According to ML-r2SCAN shifted to the HSE06 gap, Sr2Ti6O11N2 [Cm] has a birefringence at long wavelengths of 0.15.